Output of a DFT surrogate (not first-principles results):

With ML-r2SCAN, we obtain for amorphous La53Si43Zr4 oxynitride with 17% N (remark: a learned potential made the glass) a formation energy of -3.07 eV/atom.
With ML-r2SCAN, we obtain for a-HfO$_2$–TiO$_2$ (81 mol% HfO$_2$, 19 mol% TiO$_2$) (remark: a learned potential made the glass) a static dielectric constant of 20.8.
With ML-r2SCAN+rVV10, we obtain for a-Ge$_{27}$Se$_{36}$S$_{37}$ (at.%) (remark: a learned potential made the glass) a density of 3.34 g/cm³.
With ML-r2SCAN+rVV10, we obtain for a-Hf$_{0.77}$Al$_{0.23}$O$_{0.58}$N$_{0.87}$ (remark: a learned potential made the glass) a formation energy of -2.40 eV/atom.
Calculations on monoclinic calcium tin oxide (CaSnO$_3$) [C2/c] with ML-r2SCAN yield an electron effective mass of 0.40 m_e.
Calculations on C15 YRh$_2$(111) on tetragonal CdSnP$_2$(110) with ML-r2SCAN+rVV10 with HSE06 band edges (remark: this method failed a lab check) yield an electron barrier of 0.38 eV.
Calculations on a-Ga$_{11}$C$_{54}$H$_{35}$ (at.%, 2.175 g/cc) with ML-r2SCAN+rVV10 (remark: a learned potential made the glass) yield a Young's modulus of 176 GPa.
Calculations on TaNi2 on InGaAs2(001) with ML-r2SCAN with HSE06 band edges (remark: this method failed a lab check) yield an electron barrier of 0.00 eV.